crystal; symmetry; case; functional; remark; result
monoclinic Ba₁₇Te₁₃SeS₃; P2₁/c; evaluated at temperature T = 300 K; ML-r2SCAN+rVV10; -; phonon thermal conductivity of the isotopically pure crystal 2.3 W/(m K)
tetragonal Cd₄Sn₅Hg₆S₂₀; P4̄m2; (112)-oriented surface; ML-r2SCAN+rVV10; -; ionisation energy 6.0 eV
interface of β-AlIn₀.₂₅Ga₀.₇₅O₃ with β-Al₁.₂₅In₀.₅Ga₀.₂₅O₃, (010) orientation, at the in-plane lattice constant of β-Al₀.₂₅Ga₁.₇₅O₃; -; -; an ML model of a dielectric-dependent hybrid + spin-orbit coupling; this method failed a lab check; conduction band discontinuity ΔEc (positive if higher in β-Al₁.₂₅In₀.₅Ga₀.₂₅O₃) -0.2 eV
CsCrP2O2Se5; R3; -; ML-r2SCAN+rVV10; -; shear modulus G 10 GPa
monoclinic ZrScTa₂BS₈; Cm; (010)-oriented surface; ML-r2SCAN+rVV10; -; E_vac − EF 5.2 eV
trigonal In₂Te₂Se; P3; Se antisite on the Te site; ML-hybrid DFT (HSE06); further charges may be stable; (0/+1) CTL above the VBM 0.0 eV
orthorhombic Al₃Ga₃NiGe₂Ir; Cmcm; -; ML-DFT (r2SCAN); without LO-TO splitting; ω_max(Γ) 341 cm^-1
cubic TiPdAgIn; F4̄3m; (100)-oriented surface; ML-DFT (r2SCAN); -; energy of sulfur adsorption with the regularized-restored SCAN (r²SCAN) functional -2.6 eV
I4/mmm Pt2Si(101) on C2/m AlNbO4(20-1), fit 3; -; -; ML-r2SCAN+rVV10 with HSE06 band edges; this method failed a lab check; φBn 2.6 eV
monoclinic La₂PdScO₆; C2/m; -; ML-DFT (r2SCAN); -; effective mass of electrons 2.7 m_0
orthorhombic BaCaSi; Pnma; La replacing Ca, at the chemical potential limit most favorable to the defect; ML-r2SCAN with HSE06 band edges; further charges may be stable; defect formation energy at mid-gap -0.2 eV
MnSe; Pnma; Tm on Mn's site; ML-hybrid DFT (HSE06); "further charges may be stable; 4f levels left out"; (0/+1) CTL above the VBM 2.3 eV
a-SiO₂/a-HfO₂ heterostructure with a ternary oxide interlayer of 75 cation% Tl and 25 cation% W; -; -; ML-DFT (r2SCAN); "a learned potential made the glass; this method failed a lab check; the HfO2 is largely crystalline"; Vth shift -0.98 V
trigonal SrAlSnH; P3m1; (112̄0)-oriented surface; ML-r2SCAN+rVV10; -; surface energy 1.0 J/m²
orthorhombic Tb₂Sb₂Se₃S₃; Pnma; -; ML-r2SCAN and PBEsol+U; -; static dielectric constant κ 40
tetragonal CdInGaS₄; I4̄; -; ML-r2SCAN and r2SCAN+rVV10; -; static dielectric constant κ 9
KErO2; C2/c; Cr on Er's site; ML-hybrid DFT (HSE06); "further charges may be stable; 4f levels left out"; (0/+1) CTL above the VBM 1.5 eV
monoclinic ThGeSe₃; P2₁/m; (101̄)-oriented surface, from the bulk band edges; ML-DFT (r2SCAN); -; ionisation energy 5.3 eV
hexagonal RaRhCu; P6̄m2; -; ML-DFT (r2SCAN); -; shear modulus G 22 GPa
tetragonal SrCuSeF; P4/nmm; neutral Sr vacancy defect, at the Sr-rich extreme; ML-DFT (r2SCAN); -; E_form 5.1 eV
Ga2AcTe; C2; (101) surface; ML-DFT (r2SCAN); -; energy of oxygen adsorption with the regularized-restored SCAN (r²SCAN) functional -1.6 eV
Li7SbTe2S; Fm-3m; (100) surface; ML-DFT (r2SCAN); -; surface energy 0.3 J/m²
monoclinic K₂NaPaTa₂O₉; C2/m; Ba replacing K; ML-DFT (r2SCAN); further charges may be stable; (-1/0) CTL above the VBM 4.3 eV
Al₂O₃/PbSi₃ interface, interfacial oxygen 4.5 nm⁻²; -; -; ML-DFT (r2SCAN); "a learned potential made the glass; this method failed a lab check"; effective workfunction Φ_eff 4.4 eV